# Learned estimates of DFT results (not first-principles results)

Task: estimate the ML-r²SCAN result for tetragonal YSr3Mg4 (P4/mmm).
Answer: interband contribution to ε2 at 2 eV 10.6

Q: What does ML-r²SCAN give for orthorhombic Sc3Nb2Ca2 (Cmmm)?
A: The interband contribution to ε2 at 2 eV is 16.5.

Task: estimate the ML-r²SCAN result for tetragonal La2Mg6Ni16As3Pd4Rh9 (P4mm).
Answer: interband contribution to ε2 at 2 eV 20.6

Q: What does ML-r²SCAN give for tetragonal VPd9P2 (P4/mmm)?
A: The interband contribution to ε2 at 2 eV is 27.1.

Task: estimate the ML-r²SCAN result for monoclinic RhTe (P21/c).
Answer: interband contribution to ε2 at 2 eV 20.1

Q: What does ML-r²SCAN give for trigonal Sb4PTe7 (P-3m1)?
A: The interband contribution to ε2 at 2 eV is 42.4.

Q: What does ML-r2SCAN+rVV10 give for Sr2Co3 (P-3m1)?
A: The interband contribution to ε2 at 2 eV is 11.4.

Task: estimate the ML-r²SCAN result for orthorhombic BaCd2F7 (Cmmm).
Answer: interband contribution to ε2 at 2 eV 0.430

Q: What does ML-r²SCAN give for tetragonal Cu2PdAlSe4 (I-42m)?
A: The interband contribution to ε2 at 2 eV is 2.16.

Q: What does ML-r²SCAN give for orthorhombic Zr25BeCoCu3 (Pmmn)?
A: The interband contribution to ε2 at 2 eV is 23.6.

Task: estimate the ML-r²SCAN result for Ti2V3Zn10NiPd2 (P4mm).
Answer: interband contribution to ε2 at 2 eV 23.7

Q: What does ML-r²SCAN give for monoclinic V3U4Mo4 (C2/m)?
A: The interband contribution to ε2 at 2 eV is 33.4.

Q: What does ML-r²SCAN give for Y2Ni4AlGe3 (P-4m2)?
A: The interband contribution to ε2 at 2 eV is 11.6.

Q: What does ML-r²SCAN give for orthorhombic NbVRe6 (Cmmm)?
A: The interband contribution to ε2 at 2 eV is 30.8.

Q: What does ML-r²SCAN give for tetragonal LaMgGa2Al (P4/mmm)?
A: The interband contribution to ε2 at 2 eV is 25.5.

Task: estimate the ML-r²SCAN result for rhombohedral Li3V4W3S14 (R3).
Answer: interband contribution to ε2 at 2 eV 4.31

Q: What does ML-r²SCAN give for SrLa4Al5 (P4/mmm)?
A: The interband contribution to ε2 at 2 eV is 25.1.

Task: estimate the ML-r²SCAN result for monoclinic Mg4NiGa2 (Pm).
Answer: interband contribution to ε2 at 2 eV 26.1

Task: estimate the ML-r²SCAN result for orthorhombic LaAu2Zn (Pmmn).
Answer: interband contribution to ε2 at 2 eV 12.9

Task: estimate the ML-r²SCAN result for orthorhombic Ge16P16PdRh3 (Pmc21).
Answer: interband contribution to ε2 at 2 eV 13.0

Q: What does ML-r²SCAN give for Y4MnZn2PdAu3 (R3)?
A: The interband contribution to ε2 at 2 eV is 14.4.

Q: What does ML-r2SCAN+rVV10 give for tetragonal Hg2SSe (P-4m2)?
A: The interband contribution to ε2 at 2 eV is 4.89.

Q: What does ML-r2SCAN+rVV10 give for TiNiAl (Pmma)?
A: The interband contribution to ε2 at 2 eV is 24.6.

Q: What does ML-r²SCAN give for orthorhombic La4RuGe3 (Pmm2)?
A: The interband contribution to ε2 at 2 eV is 19.2.